Estimates, from a fitted model

# ML-estimated index of refraction; ML-estimated formation enthalpy [eV/atom]; ML-estimated θ_D [kelvins]; ML-estimated dielectric constant
Tl₂TeO₄ is 2.13 -1.1 174 15
ClO₂ScSr is 1.91 -3.5 402 15
Sr₂Nb₂S₇ is 3.04 -1.6 271 30
Ag₆W₄Br₁₂O₉ is 2.22 -1.1 128 8
NaHgBr₃(H₂O)₂ is 1.76 -1.0 152 7.9
Sr₈Ga₅ClN₁₀ is 2.29 -1.0 369 16
KBeSi3HO8 is 1.53 -2.9 553 5.3
AlCsMoO4 [R3] is 1.76 -2.5 298 7.8
NH4CoBr3 is 1.85 -0.59 205 5.6
Nd7LuO12 [I212121] is 2.02 -3.7 368 16
Na₄ZnPbS₅ is 2.25 -1.0 241 12
Rb₂H₄CoO₂F₄ is 1.45 -1.9 292 5.8
Pb0.5Cd0.5F2 is 1.67 -2.4 253 17
Sc₂FeF₉ is 1.45 -3.7 448 7.4
RbTiBP₂HO₉ is 1.72 -2.6 457 11
RePH4O4 is 1.68 -1.3 283 5.5
NbH₄VO₃ is 2.36 -1.4 506 11
K₂PrCe₂Pd₃F₂₃ is 1.59 -2.8 241 6.3
C₀.₇₇Ca₀.₂₃F₂ is 1.32 -2.1 217 3.9
monoclinic Fe₂NiMnO₄ [P2/m, monoclinic] is 2.33 -1.6 463 16
Rb₂Cd₂I₃O₁₂ is 1.75 -0.9 221 7.8
Sr₃Sb₂O₆ is 1.92 -2.5 284 10
K₂MgSn₂O₆ is 1.79 -2.2 419 10
HoZnAsO is 3.16 -2.0 297 24